Predictions of a model fitted to DFT (not first-principles results).

ML-r²SCAN+U run on Mg2Ti3O8 (P63mc) finished: electron effective mass = 2.9 m_e
ML-DFT-r2SCAN run on BeLiRb₃F₁₇ (Pmmm) finished: electron effective mass = 10.0 m_e
ML-DFT-r2SCAN run on Pb₃GeS₄ (Pmn2₁) finished: electron effective mass = 0.39 m_e
ML-DFT-r2SCAN run on Bi2Cu2HfO4Se2 (I4/mmm) finished: electron effective mass = 0.230 m_e